Estimates for ideal, clean interfaces

| Formula | Method | Remark | Result |
|---|---|---|---|
| Fm-3m HfN(100) on P6/mmm BaAg5(10-10) | ML-r2SCAN+rVV10 | - | work of interfacial separation 1.7 J m⁻² |
| MnAl(001) with a Pd7Se4(010) overlayer | ML-r2SCAN+rVV10 | - | work of interfacial separation 3.2 J m⁻² |
| PtSe2(0001) with a Pb(100) overlayer | ML-r2SCAN+rVV10 | - | work of interfacial separation 0.6 J m⁻² |
| NiGe(101) with a TiAlN2(001) [rock salt (100)] overlayer | ML-r2SCAN+rVV10 | - | work of interfacial separation 2.5 J m⁻² |
| Na(100) with a V(110) overlayer | ML-r2SCAN+rVV10 | - | work of interfacial separation 1.2 J m⁻² |
| LaBi(100) with a TiO(20-1) overlayer | ML-r2SCAN+rVV10 | - | work of interfacial separation 1.1 J m⁻² |
| Mg(10-10) with an In(001) overlayer | ML-r2SCAN+rVV10 | - | work of interfacial separation 1.3 J m⁻² |
| SiSe2(110) with a Zr3Te(110) overlayer | ML-r2SCAN+rVV10 | this method failed a lab check: work of separation | work of interfacial separation 2.5 J m⁻² |
| Sc2O2S(0001) with a SrMg(111) overlayer | ML-r2SCAN+rVV10 | this method failed a lab check: work of separation | work of interfacial separation 0.9 J m⁻² |
| MgAl2O4(100) with a LaRh(001) overlayer | ML-r2SCAN+rVV10 | this method failed a lab check: work of separation | work of interfacial separation 2.5 J m⁻² |
| MgTiO3(0001) with a VNi3(112) overlayer | ML-r2SCAN+rVV10 | this method failed a lab check: work of separation | work of interfacial separation 1.3 J m⁻² |
| Pt(111)/MnP-type PtSi(111) | ML-r2SCAN+rVV10 | this method has passed no lab check, and failed one on pairs that react | work of separation (WoS) 3.7 J m⁻² |
| V5Si3(110) with a VN(100) overlayer | ML-r2SCAN+rVV10 | - | work of interfacial separation 3.1 J m⁻² |
| Be(0001) with a Pt2Si(112) overlayer | ML-r2SCAN+rVV10 | - | work of interfacial separation 3.2 J m⁻² |
| AlInP2(112) [zincblende (110)] with a Ge3N4(10-10) overlayer | ML-r2SCAN+rVV10 | - | work of interfacial separation 2.1 J m⁻² |
| BaTe(100) with a BaSiF6(10-10) overlayer | ML-r2SCAN+rVV10 | - | work of interfacial separation 0.4 J m⁻² |
| WSi2(110) with an AuSn(10-11) overlayer | ML-r2SCAN+rVV10 | - | work of interfacial separation 2 J m⁻² |
| Pd(001) on BaO(001) (rock salt structure) | ML-r2SCAN+rVV10 | this method failed a lab check: a work of adhesion's change between two substrates | work of separation (WoS) 1.2 J m⁻² |
| NbGa3(101) with a Ti5Se4(100) overlayer | ML-r2SCAN+rVV10 | - | work of interfacial separation 1.4 J m⁻² |
| P4/mmm MnPt(001) on Fm-3m Au(110) | ML-r2SCAN+rVV10 | - | work of interfacial separation 3.4 J m⁻² |
| Pm-3m TmAu(110) on P-62m Pd2Ge(10-10) | ML-r2SCAN+rVV10 | - | work of interfacial separation 3 J m⁻² |
| KYS2(0001) with a ScAl3(100) overlayer | ML-r2SCAN+rVV10 | this method failed a lab check: work of separation | work of interfacial separation 0.3 J m⁻² |
| Zr(0001) with a Ru(10-11) overlayer | ML-r2SCAN+rVV10 | - | work of interfacial separation 5.6 J m⁻² |
| Fm-3m PtIn2(110) on Fddd TiGe2(001) | ML-r2SCAN+rVV10 | - | work of interfacial separation 2.1 J m⁻² |
| Rb2TeCl6(100) with a LiF(100) overlayer | ML-r2SCAN+rVV10 | - | work of interfacial separation 0.1 J m⁻² |
| HfN(100) with a PtSb(10-10) overlayer | ML-r2SCAN+rVV10 | - | work of interfacial separation 1.6 J m⁻² |
| Fe2B(211) with an AuSn4(001) overlayer | ML-r2SCAN+rVV10 | - | work of interfacial separation 2.1 J m⁻² |
| GaSb(110) with a SnTe(110) overlayer | ML-r2SCAN+rVV10 | - | work of interfacial separation 0.8 J m⁻² |
| WSe2(0001) with a Mg3NF3(100) overlayer | ML-r2SCAN+rVV10 | - | work of interfacial separation 0.5 J m⁻² |
| Co(0001)/cubic perovskite-type SrVO3(110) | ML-r2SCAN+rVV10 | this method has passed no lab check, and failed one on pairs that react | work of separation (WoS) 1.5 J m⁻² |
| ThIr5(10-10) with a Zr(0001) overlayer | ML-r2SCAN+rVV10 | - | work of interfacial separation 5.5 J m⁻² |
| Ba2PbO4(110) with a Fe(100) overlayer | ML-r2SCAN+rVV10 | this method failed a lab check: work of separation | work of interfacial separation 2.3 J m⁻² |